# ML estimates for known or invented materials (not calculations)

| crystal | space group | functional | bare Drude plasma energy [eV] |
|---|---|---|---|
| ScZn | Pm-3m | ML-r²SCAN | 4.7 |
| orthorhombic Ir2RuY5 | Pbam | ML-r²SCAN | 2.5 |
| monoclinic NbY | P2_1/m | ML-r²SCAN | 2.8 |
| tetragonal Rh2ScGe2 | I4/mmm | ML-r²SCAN | 4.2 |
| tetragonal Pd2Li2AsGe | P4mm | ML-r²SCAN | 5.0 |
| hexagonal Ta4CuS8 | P6_3/mmc | ML-r²SCAN | 2.2 |
| tetragonal PtIrGe4 | I4_1/amd | ML-r²SCAN | 5.3 |
| Ba2RuIr3As4 | P-4m2 | ML-r²SCAN | 3.4 |
| Ba3PrFe3NiGe4 | P4/nmm | ML-r²SCAN | 1.7 |
| monoclinic CuV5Te10O2 | C2/c | ML-r2SCAN+rVV10 | 1.7 |
| BaPdZn2Si2 | F-43m | ML-r²SCAN | 4.8 |
| tetragonal Au4NbY2Ge3 | P-4m2 | ML-r²SCAN | 2.4 |
| Ir4PtCu5 | P4/mmm | ML-r²SCAN | 5.7 |
| orthorhombic SnAlAg4 | Imma | ML-r²SCAN | 5.8 |
| hexagonal Al3Sr | P6_3/mmc | ML-r²SCAN | 4.3 |
| tetragonal PtRuNi4Fe4Cr | P-4m2 | ML-r²SCAN | 3.7 |
| orthorhombic BaIn5Y6 | Cmmm | ML-r²SCAN | 2.8 |
| tetragonal Er2VSi4Ni | P4/m | ML-r²SCAN | 2.4 |
| tetragonal AlZn4Ag4 | I4/mmm | ML-r²SCAN | 8.1 |
| tetragonal ZnZr4Ge3 | P4/mmm | ML-r²SCAN | 3.5 |
| rhombohedral ZnPtBa2 | R3m | ML-r²SCAN | 2.6 |
| orthorhombic NiCoTh | Imma | ML-r²SCAN | 3.0 |
| Hf8Bi21As3 | P4mm | ML-r²SCAN | 3.7 |
| orthorhombic CoFe4MnSi2 | Pmm2 | ML-r²SCAN | 4.3 |